Provenance: each value below was estimated by a machine-learned model emulating the named method, and none was calculated or measured. Some random noise has been added.

For Ag(111) on Ti-ended 211 MAX-type Ti2AlC(0001) with 1.6e14 C atoms per square centimetre where the two meet (remark: this method has passed no lab check, and failed one on pairs that react), we find the ML-predicted r2SCAN+rVV10 relaxed separation work (lower of the values for leaving the impurity on the film or on the substrate) to be 3.2 J/m2.
The ML-predicted r2SCAN number for the relaxed interfacial work of separation of the Al(001)-on-SrVO3(110) (cubic perovskite structure) interface carrying 10.5 atoms/nm² of C (remark: not checked against measurements) is 1.0 J/m2.
When an overlayer of Cu(111) on N-ended tungsten carbide-type TaN(10-12) with 7.8 atoms/nm² of Cl at the buried interface (remark: this method has passed no lab check, and failed one on pairs that react) is treated with ML-predicted r2SCAN+rVV10, the separation energy per unit area (after relaxation, impurity kept on the side that minimizes the energy) is about 0.47 J/m2.
ML-predicted r2SCAN | Co(0001)/LaScO3(100) (orthorhombic perovskite structure) with O at a coverage of 0.14 ML between film and substrate (remark: not checked against measurements) | relaxed adhesion energy (work per area to split the interface, minimized over which surface keeps the impurity) | 1.50 J/m²
The ML-predicted r2SCAN+rVV10 prediction for the relaxed work of separation (impurity left on the energetically preferred surface) of X1 oxyorthosilicate-type La2SiO5(100) coated with Mo(110), with Ti impurities at 8.6e14 cm⁻² at the boundary (remark: this method failed a lab check: a work of adhesion's change between two substrates) is 1.6 J/m2.
For Co(0001) bonded to HfO2(001) (tetragonal zirconia structure) with 12.6 Mg atoms per square nanometre in between (remark: not checked against measurements), ML-predicted r2SCAN gives the relaxed interfacial work of separation as 1.0 J/m².
The ML-predicted r2SCAN value of the interfacial work of separation for the TiAl(101)/Hf-ended SrHfO3(101) (orthorhombic perovskite structure) stack with 2.3 atoms of Cl per square nanometre between the layers (remark: not checked against measurements) is 0.1 J/m².
The work of separation after relaxation for TiN(001)/TiO2-ended cubic perovskite-type SrTiO3(001) with an amount of Al equivalent to 0.12 ML between film and substrate (remark: not checked against measurements), according to ML-predicted r2SCAN, is 1.1 J/m².
Our ML-predicted r2SCAN+rVV10 estimate of the relaxed film-substrate work of separation for a layer of Ag(111) on a substrate of tetragonal zirconia-type ZrO2(001) with Cr at 0.89 monolayer coverage sandwiched between them (remark: this method failed a lab check: a work of adhesion's change between two substrates) is about 2.1 J/m2.
Within the ML-predicted r2SCAN approximation, the relaxed work of separation (cost per unit area of detaching the film, with the impurity on the more favourable face) for the Au(111)/rutile-type IrO2(110) stack with 4.2e14 S atoms per square centimetre between the layers (remark: not checked against measurements) takes the value 0.7 J/m2.
For Nb-ended 211 MAX-type Nb2AlC(0001) coated with In(101), with H at 0.62 monolayer coverage at the boundary (remark: this method has passed no lab check, and failed one on pairs that react), the relaxed work of separation (cost per unit area of detaching the film, with the impurity on the more favourable face) expected from ML-predicted r2SCAN+rVV10 is 1.7 J/m².
When an overlayer of In(101) on Ta2O5(111) (B-type pentoxide structure) with B at a coverage of 1/3 ML at the buried interface (remark: not checked against measurements) is treated with ML-predicted r2SCAN, the relaxed film-substrate work of separation is 0.5 J/m2.
The ML-predicted r2SCAN separation energy per unit area (after relaxation, impurity kept on the side that minimizes the energy) for an interface holding B at 0.60 monolayer coverage between Rh(001) and HfO2(101) (tetragonal zirconia structure) (remark: not checked against measurements) is 1.42 J/m².
For reference, the ML-predicted r2SCAN relaxed film-substrate work of separation for the Al3Sc(111)-on-VSi-ended A15-type V3Si(001) interface carrying 2.3 atoms/nm² of Cl (remark: not checked against measurements) is about 1.2 J/m².
